Calculated results with some random noise added

compound, space group, system, theory, remark, result
monoclinic HfO2, -, "In replacing a Hf atom next to an extra, interstitial Cu atom", approximate HSE06, -, binding energy for all-neutral constituents 4.84 eV
α-Al2O3, -, Hf on Al's site next to Zr on Al's site, approximate HSE06, -, complex binding energy for total charge -1 2.34 eV
4H-SiC, -, B on Si's site next to interstitial H, approximate HSE06, -, binding energy when E_F lies at the valence band's top 2.17 eV
Si-I, -, N_Si-Se_Si pair, approximate HSE06, -, binding energy of the pair in charge state 0 2.34 eV
wurtzite GaN, -, C_N-V_Ga complex, approximate HSE06, C_N–v_Ga(0) can rearrange into a lower defect; C_N–v_Ga can rearrange into a lower defect, neutral complex dissociation energy 2.98 eV
h-BN, P63/mmc, nitrogen on the boron site paired with oxygen at a nitrogen site, approximate HSE06, -, charge-neutral pair binding energy 3.84 eV
"Hf0.5Zr0.5O2 in hafnia's polar orthorhombic form, with Hf and Zr in alternate (001) planes", -, Al_Hf-C_O complex, approximate HSE06, -, binding energy (positive if they attract) (between neutral defects) 3.46 eV
ZB GaAs, -, nearest-neighbour configuration of substitutional Te on the As site and substitutional In on the Ga site, approximate HSE06, -, binding energy with pair and constituents neutral -0.29 eV
wurtzite AlN, -, complex of B at an Al site and a Sc atom occupying an Al site, approximate HSE06, -, Fermi-level-dependent binding energy at mid-gap 0.23 eV
2H-WSe2, -, chlorine replacing a selenium atom paired with a tantalum atom occupying a tungsten site, approximate HSE06, -, E_B (neutral) 2.02 eV
cubic ZnTe, -, vacancy of Zn next to interstitial H, approximate HSE06, -, binding energy of the pair in charge state -1 1.5 eV
InGaZnO4, P2/m, "Hf_In-Hf_In pair, an ordered alloy", approximate HSE06, -, binding energy (positive if they attract) (Fermi level at the conduction band's bottom) 0.37 eV
bulk 2H-WS2, -, C-on-S substitution as a nearest neighbour of substitutional Nb on the W site, approximate HSE06, -, pair binding energy for a Fermi level at the valence band's top -0.28 eV
bixbyite In2O3, -, nearest-neighbor pair of zirconium in place of one indium atom and substitutional zinc on the indium sublattice, approximate HSE06, the host may rearrange around Zn_In(+1), binding energy associated with Zn_In(+1) + Zr_In(+1) → Zn_In–Zr_In(+2) -0.49 eV
CaF2, Fm-3m, complex of Na at a Ca site and the F vacancy, approximate HSE06, -, binding energy (positive if they attract) (Fermi level at mid-gap) 1.19 eV
wurtzite BeO, P63mc, extra H atom between lattice sites and the V_Be defect on neighbouring sites, approximate HSE06, -, reaction energy gain for v_Be(0) + H_i(+1) → v_Be–H_i(+1) 1.84 eV
β-Si3N4, P63/m, P_Si-H_i pair, approximate HSE06, -, binding energy associated with P_Si(+1) + H_i(-1) → P_Si–H_i(0) 1.34 eV
C, Fd-3m, Mg substituting for C next to a C vacancy, approximate HSE06, Mg_C–v_C(-4) may not be converged, binding energy (attraction positive) for Mg_C(-2) + v_C(-2) → Mg_C–v_C(-4) 6.21 eV
zircon (ZrSiO4), -, La on Zr's site next to P on Si's site, approximate HSE06, -, charge-conserving binding energy for La_Zr(0) + P_Si(+1) → La_Zr–P_Si(+1) 0.52 eV
diamond-cubic Ge, Fd-3m, N substituting for Ge and B on the Ge sublattice side by side, approximate HSE06, -, charge-conserving binding energy for B_Ge(-1) + N_Ge(+1) → B_Ge–N_Ge(0) -0.16 eV
rutile GeO2, -, complex of As in place of one Ge atom and a H atom at an interstitial site, approximate HSE06, -, binding energy (positive if they attract) (As_Ge(-1) + H_i(+1) → As_Ge–H_i(0)) 1.45 eV
bixbyite Y2O3, -, one Zr atom in place of a host Y atom with Si substituting for Y as its nearest neighbour, approximate HSE06, -, pair binding energy at total charge -2 0.62 eV
rutile SnO2, -, In in place of one Sn atom next to Sb in place of one Sn atom, approximate HSE06, -, binding energy for In_Sn(0) + Sb_Sn(+1) → In_Sn–Sb_Sn(+1) 0.35 eV